Estimated by a model fitted to DFT

ML-estimated r2SCAN+rVV10 predicts that the MgB2(10-11)/TiSi2(021) (Cmcm) interface has a work of separation W_sep of 2.32 J/m².
ML-estimated r2SCAN+rVV10 predicts that I4/m Ti5Se4(110) on Pnma TiSi(001) has a work of separation W_sep of 1.82 J/m².
ML-estimated r2SCAN+rVV10 predicts that Co(0001) on C(0001) (graphite structure) (remark: this method failed its lab check) has a work of separation W_sep of 0.3 J/m².
ML-estimated r2SCAN+rVV10 gives the LaCd(111)/LaPb3(110) interface a work of separation W_sep of 2 J/m².
ML-estimated r2SCAN+rVV10 gives the PdCoO2(0001)/Dy(0001) interface a work of separation W_sep of 5.92 J/m².
ML-estimated r2SCAN+rVV10 gives the Au(110)/KZnF3(100) interface (remark: this method failed a lab check: work of separation) a work of separation W_sep of 0.71 J/m².
ML-estimated r2SCAN+rVV10 gives P-6m2 LiPd(0001) on Fd-3m Bi2Ru2O7(111) a work of separation W_sep of 3.74 J/m².
ML-estimated r2SCAN+rVV10 gives the TaB(001)/Ni3C(10-14) interface a work of separation W_sep of 5.16 J/m².
ML-estimated r2SCAN+rVV10 gives I4/mcm Cr5B3(001) on Pm-3n Nb3Te(100) a work of separation W_sep of 4.99 J/m².
ML-estimated r2SCAN+rVV10 gives the Cu(100)/YGe(010) interface a work of separation W_sep of 2.56 J/m².
ML-estimated r2SCAN+rVV10 predicts that the Pd(001)/MgB-terminated MgB2(10−14) (aluminium diboride type) interface (remark: this method has passed no lab check, and failed one on pairs that react) has a work of separation W_sep of 3.75 J/m².
ML-estimated r2SCAN+rVV10 predicts that the SrCl2(110)/LaOCl(001) interface has a work of separation W_sep of 0.29 J/m².
ML-estimated r2SCAN+rVV10 gives the Ta2Ni(211)/Ta(110) interface a work of separation W_sep of 4.95 J/m².
ML-estimated r2SCAN+rVV10 predicts that R-3m Ba2NF(01-12) on P-62m CaAgP(10-10) has a work of separation W_sep of 1.21 J/m².
ML-estimated r2SCAN+rVV10 predicts that the CoSi(110)/NbRuSb(110) interface (remark: this method failed a lab check: work of separation) has a work of separation W_sep of 3.66 J/m².
ML-estimated r2SCAN+rVV10 gives the Y2BiO2(001)/LaRh(001) interface a work of separation W_sep of 2.2 J/m².
ML-estimated r2SCAN+rVV10 predicts that the Ti2N(210)/rhombohedral CuAlO2(01-12) interface (remark: this method failed a lab check: work of separation) has a work of separation W_sep of 2.25 J/m².
ML-estimated r2SCAN+rVV10 predicts that the LiZn(110)/LaNi2(110) interface has a work of separation W_sep of 2.31 J/m².
ML-estimated r2SCAN+rVV10 predicts that the Nb3Au(100)/V(100) interface has a work of separation W_sep of 4.46 J/m².
ML-estimated r2SCAN+rVV10 gives Fm-3m VN(100) on P3121 BaZnO2(01-12) (remark: this method failed a lab check: work of separation) a work of separation W_sep of 1.36 J/m².
ML-estimated r2SCAN+rVV10 predicts that the Ta(110)/Cr(110) interface has a work of separation W_sep of 4.32 J/m².
ML-estimated r2SCAN+rVV10 predicts that I4/mcm Ni2B(110) on P-6m2 ZrTe(10-11) has a work of separation W_sep of 3.49 J/m².
ML-estimated r2SCAN+rVV10 gives the BaH2(001)/CdAs2(100) interface a work of separation W_sep of 0.9 J/m².
ML-estimated r2SCAN+rVV10 predicts that the Li2Te(111)/SrMg2As2(10-11) interface has a work of separation W_sep of 0.71 J/m².
ML-estimated r2SCAN+rVV10 gives P4/mbm Hf3Ge2(100) on C2/m Lu2Si2O7(110) (remark: this method failed a lab check: work of separation) a work of separation W_sep of 1.62 J/m².
ML-estimated r2SCAN+rVV10 predicts that the Nb2Se(001)/rhombohedral Ga2O3(10-11) interface (remark: this method failed a lab check: work of separation) has a work of separation W_sep of 1.24 J/m².
ML-estimated r2SCAN+rVV10 gives the CoGe2(201)/MoN(10-11) interface a work of separation W_sep of 2.94 J/m².
ML-estimated r2SCAN+rVV10 gives the PdAs2(100)/MgB2(10-11) interface a work of separation W_sep of 1.7 J/m².
ML-estimated r2SCAN+rVV10 gives the Ni2Ge(100)/orthorhombic CsPbBr3(010) interface (remark: this method failed a lab check: work of separation) a work of separation W_sep of 0.91 J/m².
ML-estimated r2SCAN+rVV10 predicts that Pa-3 PdSb2(100) on Cmcm BaPd(010) has a work of separation W_sep of 1.72 J/m².
ML-estimated r2SCAN+rVV10 predicts that the Dy2O2Te(101)/MgI2(0001) interface has a work of separation W_sep of 0.27 J/m².
ML-estimated r2SCAN+rVV10 gives the ScAlCO(01-12)/PbTe(100) interface a work of separation W_sep of 0.44 J/m².